Learned estimates of DFT results for materials that may not exist (not calculations):

We ran ML-r²SCAN+rVV10 on the manganese(II) fluoride (100) (P4_2/mnm)/gallium oxide (0001) (R-3c) interface (remark: this method failed a lab check) and found that its interfacial work of separation is 0.77 J m-2. When the tungsten(111) (Im-3m)/calcium pyroniobate (110) (Fd-3m) interface is calculated with ML-r²SCAN+rVV10 (remark: this method failed a lab check), the interfacial work of separation is 1.75 J m-2. We ran ML-r²SCAN+rVV10 on the Mg2NF(001) (I4_1/amd)/copper gallium diselenide (101) (I-42d) interface (remark: this method failed a lab check) and found that its interfacial work of separation is 0.69 J m-2. We ran ML-r²SCAN+rVV10 on the germanium telluride (11-20) (R3m)/lanthanum oxide (0001) (P-3m1) interface (remark: this method failed a lab check) and found that its interfacial work of separation is 0.58 J m-2. When the Mo3Ge(100) (Pm-3n)/tungsten carbide (10-10) (P-6m2) interface is calculated with ML-r²SCAN+rVV10 (remark: this method failed a lab check), the interfacial work of separation is 4.57 J m-2. We ran ML-r²SCAN+rVV10 on P4/mmm MnAl(001) on I4/mmm Bi2O2Se(101), fit 3 (remark: this method failed a lab check) and found that its interfacial work of separation is 1.78 J m-2. We ran ML-r²SCAN+rVV10 on the scandium antimonide (100) (Fm-3m)/vanadium pentoxide (001) (P2_1/m) interface (remark: this method failed a lab check) and found that its interfacial work of separation is 1.31 J m-2. We ran ML-r²SCAN+rVV10 on the titanium digermanide (111) (Fddd)/samarium oxysulfide (0001) (P-3m1) interface (remark: this method failed a lab check) and found that its interfacial work of separation is 0.71 J m-2.